Cs2Na4Pb3O6 [Pnnm], for T = 300 K
functional: ML-r2SCAN meta-GGA
percent of lattice heat conduction due to interband phonon tunneling: 27.0

SrVSeO6 [P-31c], for T = 300 K
functional: ML-r2SCAN meta-GGA
percent of lattice heat conduction due to interband phonon tunneling: 8.8

Ca2SrTe3 [Immm], for T = 300 K
functional: ML-r2SCAN meta-GGA
percent of lattice heat conduction due to interband phonon tunneling: 2.0

Ag2BeGeS4 [I-4], for T = 300 K
functional: ML-r2SCAN meta-GGA
percent of lattice heat conduction due to interband phonon tunneling: 13.4

CoGeSe [P21], for T = 300 K
functional: ML-r²SCAN+rVV10
percent of lattice heat conduction due to interband phonon tunneling: 0.8

Ba2SiS2Se2 [P21/m], for T = 300 K
functional: ML-r²SCAN+rVV10
percent of lattice heat conduction due to interband phonon tunneling: 7.3

Dy2Ti2O7 [Ima2], for T = 300 K
functional: ML-r2SCAN meta-GGA
percent of lattice heat conduction due to interband phonon tunneling: 37.5

Ba2Mn2OSe2F2 [I4/mmm], for T = 300 K
functional: ML-r2SCAN meta-GGA
percent of lattice heat conduction due to interband phonon tunneling: 10.2